Surrogate-model predictions

Formula; Symmetry; Theory; Remark; Estimated absorption edge offset above E_g [eV]
Cu₆CdZnMgNd₄S₁₂; P1̄, #2; ML-r2SCAN shifted to the HSE06 gap; 4f levels left out; 0.169
Ba₂Pb₄O₂H₂S₅; P3, #143; ML-r2SCAN+U shifted to the HSE06 gap; -; 0.212
Cu₃Fe₂InO₆F₃; Cm, #8; ML-r2SCAN+U shifted to the HSE06 gap; -; 0.165
MgScGaS4; Pnma; ML-r2SCAN shifted to the HSE06 gap; -; 0.358
Co3NaCs2H6; P-3m1; ML-r2SCAN shifted to the HSE06 gap; -; 0.125
KAuPSe2S; C2/m; ML-r2SCAN+rVV10 shifted to the HSE06 gap; -; 0.348
N₁₄H₁₆O₈Cr; P2₁, #4; ML-r2SCAN+rVV10 shifted to the HSE06 gap; -; 0.030
Y11Al20RuO48; F222; ML-r2SCAN shifted to the HSE06 gap; -; 1.014
K8As2Se; Immm; ML-r2SCAN+rVV10 shifted to the HSE06 gap; -; 0.170
WCaS₄; I4₁/a, #88; ML-r2SCAN shifted to the HSE06 gap+SOC; -; 0.153
SnPbP₄N₈; Pc, #7; ML-r2SCAN+rVV10 shifted to the HSE06 gap; -; 0.221
CoCaP₂O₇; P1̄, #2; ML-r2SCAN+U shifted to the HSE06 gap; -; 0.170